Estimates from a network trained on simulations for known or invented materials (not first-principles results).

Crystal  Space group  Case  Theory  Remark  Result
InAl3P4  P-43m  P on In's site  ML-DD-RSH-CAM  further charges may be stable  (0/−) level relative to the valence band maximum 2.30 eV
InIrTi6  Pm  neutral Ti vacancy defect, Ti-rich  ML-r2SCAN  -  E_form 1.53 eV
RhPtCuS4  Imma  -  ML-HSE06  -  estimated band gap E_g 1.30 eV
Ir(001)/Sn-terminated orthorhombic perovskite-type SrSnO3(010) interface  -  -  ML-r2SCAN+rVV10 with HSE06 band edges  -  n-type Schottky barrier height 1.37 eV
amorphous Al0.46Si0.34Y0.13Ta0.07O1.265N0.316  -  -  ML-r2SCAN  a learned potential made the glass  energy of formation per atom -2.70 eV atom⁻¹
amorphous 52.9Al2O3-34.7SiO2-12.4Sc2O3 (mol%)  -  -  an ML model of a learned potential  -  mass density 2.89 g/cm³
GaAs0.4375P0.5625/Ge, strained to Si0.5Ge0.5 (001)  -  -  ML-HSE06 with spin–orbit coupling  this method failed a lab check  conduction band offset of Ge with respect to GaAs0.4375P0.5625 -0.15 eV
Al0.9375Ga0.0625Sb/InP, strained to InAs (001)  -  -  ML-HSE06 with spin–orbit coupling  this method failed a lab check  conduction band offset of InP with respect to Al0.9375Ga0.0625Sb -0.93 eV
InPb4SbO8  Cmmm  at 300 K  ML-r2SCAN  -  isotope-pure lattice thermal conductivity (LTC) 1.46 W/m·K
TiGaSbO6  Pna21  (110)-oriented surface  ML-r2SCAN  -  surface energy 1.29 J m-2
Mg13Ir  C2/m  -  ML-r2SCAN  -  plasma frequency ω_p 4.71 eV
KLaS2 (potassium lanthanum sulfide)  R-3m  neutral S vacancy defect, S-rich  ML-r2SCAN  -  E_form 5.21 eV
MgTiO3(10-14) (R-3) on a La4Ti3O12(10-14) (R-3) substrate  -  -  ML-r2SCAN+rVV10 with HSE06 band edges  -  valence band offset of MgTiO3 with respect to La4Ti3O12 -0.75 eV
amorphous Ge8S48Te44  -  -  ML-r2SCAN+rVV10  a learned potential made the glass  E-modulus 16.7 GPa
SnZr3C  P4332  -  ML-r2SCAN  -  shear modulus G 67 GPa
Na(110)/olivine-type Mg2SiO4(100) interface  -  -  ML-r2SCAN+rVV10 with HSE06 band edges  -  n-type Schottky barrier height 1.93 eV